# Approximate values from a learned model for real and hypothetical materials

HfMn/a-ZrO2, with 2 interfacial O atoms per nm²; ML-r2SCAN (remark: a learned potential made the glass); unrelaxed work of separation 4.13 J/m²
Al(001) coating on rock salt-structured ZrN(110); ML-r²SCAN+rVV10 (remark: this method failed a lab check); work of separation 2.73 J/m²
Ti10CuN8 in P1; ML-r2SCAN; bulk modulus B 233 GPa
NpCe2N4 in Pbam, (0 3 1) facet; ML-r2SCAN; surface formation energy 1.17 J/m²
Y3Ga/a-Al2O3; ML-r2SCAN (remark: a learned potential made the glass; this method failed a lab check); metal gate effective work function 3.38 eV
tetragonal Mo2N(001)/rhombohedral Bi2Te2Se(0001) contact; ML-r²SCAN+rVV10 with HSE06 band edges (remark: this method failed a lab check); n-type SBH -0.83 eV
CuSr3N in Pm-3m, Sr vacancy diffusion, path: the easiest; ML-r²SCAN on a learned potential's paths; E_mig 0.51 eV
Rb3SiO6 in C2/c; ML-r2SCAN; formation enthalpy -1.71 eV/atom
PaCoBr6 in C2/m; ML-r²SCAN+rVV10; m_e* 9.2 m₀
melt-quenched amorphous germanium-tellurium-selenium (31 at.% Ge, 18 at.% Te and 51 at.% Se); ML-r2SCAN (remark: a learned potential made the glass); zero-frequency dielectric constant 11.2
monolayer α-In2Se3 (tetrahedral In down) on ZrC(100); ML-r²SCAN+rVV10; unrelaxed work of separation W_sep 0.42 J/m²
WMgSr2O6 in P21/c, (1 0 -1) facet, from the bulk band edges; ML-r2SCAN; ionization energy 6.71 eV
cubic BeSe(110)/cubic AlP(110) interface; ML-r²SCAN+rVV10 with HSE06 band edges; valence-band offset (BeSe minus AlP) -0.14 eV
ZrMn2Y5 in I4/mmm; ML-r2SCAN; predicted electronic band gap 0.00 eV
Th2ScPN2S in R3m; ML-r2SCAN; r2SCAN-calculated ε_inf 9.5
Pd49Ga8Zr in I4/mmm; ML-r2SCAN; rigidity modulus 48.8 GPa
zinc-blende BN(100)/Cu3Au-type VIr3(110) junction; ML-r²SCAN+rVV10 (remark: this method failed a lab check); work of separation 4.52 J/m²
Mo3Ir/a-ZrO2; ML-r2SCAN (remark: a learned potential made the glass; this method failed a lab check); metal gate effective work function 4.13 eV
GaLiK2As2 in Cmce, (0 1 0) facet; ML-r2SCAN; ionization energy 1.83 eV
Au2KRbI4 in R-3c; ML-r²SCAN+rVV10; formation enthalpy -0.83 eV/atom
SnZnSe3 in P2221; ML-DD-RSH-CAM with spin-orbit coupling; predicted electronic band gap 1.94 eV
Mg3PtCu2 in Amm2; ML-r2SCAN; resistivity ρ at 300 K 7.1 μΩ·cm
Al7Pd2Y3 in R-3m; ML-r2SCAN; bare plasma frequency ω_pl 4.01 eV
Cu2MgSb2 in P-4m2, (0 0 1) facet; ML-r²SCAN+rVV10; surface formation energy 0.67 J/m²
largely disordered PtAu on amorphous ZrO2; ML-r2SCAN (remark: a learned potential made the glass); unrelaxed work of separation 1.05 J/m²
IrIn7Ta3Ba4O23 in P21/c; ML-r2SCAN; bulk modulus B 151 GPa
Lu3AlZn2Fe3 in Amm2; ML-r2SCAN; formation enthalpy -0.18 eV/atom
PtSe2 monolayer/Zn(0001); ML-r²SCAN+rVV10 with HSE06 band edges (remark: this method failed a lab check); n-type SBH 0.61 eV
Ba2MgB2O6 in R-3m, Rb_Ba; ML-DD-RSH-CAM (remark: further charges may be stable); acceptor ionization energy (0/1−) 1.61 eV
C12H30N2O14 in P-1; ML-HSE06; predicted electronic band gap 6.39 eV
Hf10Cu7S20 in Cm; ML-r²SCAN+rVV10; rigidity modulus 42.1 GPa
Rh24CoNb16Ti7 in R3; ML-r2SCAN; bare plasma frequency ω_pl 2.39 eV